Sn4HfGe12 (Im-3m); ML-r²SCAN, quasi-harmonic to first order; mean linear thermal expansion coefficient at 300 K from r2SCAN 12 ppm/°C
LiScSiN3 (Cc, #9); ML-r²SCAN, quasi-harmonic to first order; mean linear thermal expansion coefficient at 300 K from r2SCAN 7 ppm/°C
Zn3HgS4 (Pc); ML-r²SCAN+rVV10; direction-averaged coefficient of linear thermal expansion (CLTE) at 300 K 7 ppm/°C
Ti3Co2GeC (Pnma, #62); ML-r2SCAN meta-GGA; direction-averaged coefficient of linear thermal expansion (CLTE) at 300 K 8 ppm/°C
Pb3UO6 (C2/c, #15); ML-r2SCAN meta-GGA; direction-averaged coefficient of linear thermal expansion (CLTE) at 300 K 11 ppm/°C
TmB2N2 (P4/mbm, #127); ML-r²SCAN, quasi-harmonic to first order; mean linear thermal expansion coefficient at 300 K from r2SCAN 7 ppm/°C
Sr2CaPt9 (Cmmm, #65); ML-r²SCAN, quasi-harmonic to first order; mean linear thermal expansion coefficient at 300 K from r2SCAN 10 ppm/°C
LiHf2N3 (P-3m1, #164); ML-r2SCAN meta-GGA; direction-averaged coefficient of linear thermal expansion (CLTE) at 300 K 12 ppm/°C